Rough figures, taken from calculations and perturbed at random.

For interstitial Be diffusion in magnesium oxide (q = +2), the approximate HSE06 three-dimensional migration energy is 2.2 eV.
According to approximate r²SCAN, the three-dimensional migration energy for Ta migration by the interstitial mechanism in SiGe (F-43m, ordered zinc-blende, charge 0, unpaired electrons: 1) (remark: If the spin changes on the way, to 3 unpaired electrons, the barrier in r2SCAN could be as low as 2.05 eV; If the spin changes on the way, to 3 unpaired electrons, the barrier in HSE06 could be as low as 2.01 eV) equals 2.44 eV.
According to approximate r²SCAN, the segregation energy E_seg from the In0.5Ga0.5P interior for selenium sitting on arsenic or phosphorus sites where the In0.5Ga0.5P layer meets the underlying GaAs(001) (1.56×10¹⁴ per cm²) equals 0.03 eV.
Estimated conduction-band edge of the second layer above that of the first layer for a Ga0.375Al0.625N/Ga0.5625Al0.4375N heterostructure on a (0001) GaN substrate (approximate HSE06 + SOC): -0.18 eV.
As for the Ca2N/antimonene monolayer junction (remark: the sheet didn't stay whole; this method failed a lab check: a barrier's change between two contacts, against spectra), the E_c − E_F at the interface with approximate r2SCAN+rVV10 with HSE06 band edges comes out at 0.92 eV.
For a system consisting of tin occupying the germanium site at the interface of GaAs grown on (110)-oriented germanium (1.46×10¹⁴ per cm²), the approximate HSE06 change in the band discontinuities (GaAs minus germanium) is about 0.02 eV.
Method: approximate HSE06; property: binding energy (positive if bound) for F_O^{+1} + V_Zr^{-2} ⇌ (F_O-V_Zr)^{-1}; structure: the F–vacancy complex (F_O–V_Zr) in zircon (ZrSiO4); value: 2.2 eV.
Approximate HSE06 predicts the E_c − ε(-2/-4) for the C–C complex (C_O–C_O) in low quartz (silica) (remark: C_O–C_O(-2) has rearranged away from the named sites; C_O–C_O(-4) may not be converged) to be about 0.18 eV.
Approximate r²SCAN puts the E_seg (from bulk Si) for substitutional Sn on Ge or Si sites at the Si/Si0.75Ge0.25(001) heterointerface (0.41×10¹⁴ per cm²) (remark: the alloy is an ordered stand-in) at about 0.02 eV.
For monolayer Sb2Te2Se stacked on monolayer HfS3 (remark: this method failed a lab check: barrier for holes), we find the approximate r2SCAN+rVV10 with HSE06 band edges valence-band edge of the bottom layer above that of the top layer to be -1.23 eV.
Approximate r²SCAN | C on O's site next to Sr on Zr's site in monoclinic ZrO2 (P21/c) | minimum computed energy of the pair at 4.52 Å relative to the pair at its shortest separation (total charge -4) | about -0.3 eV
With the approximate r²SCAN functional, the lowest site segregation energy ΔE_seg for platinum containing dissolved thallium at 750 kelvin works out to about -1.2 eV.
For CuTi on a-SiO2 (remark: a learned potential made the glass), the work of separation with slabs frozen at the interface geometry expected from approximate r²SCAN is 1.73 J/m2.
Approximate HSE06 binding energy (positive if bound) for C_S^{0} + F_S^{0} ⇌ (C_S-F_S)^{0} for the C–F complex (C_S–F_S) in 2H-molybdenum disulfide: about 1.1 eV.
Question: For interstitial Ag diffusion in aluminum nitride (q = +1), what is the migration barrier within the (0 0 1) plane in approximate HSE06? Answer: 1.16 eV.
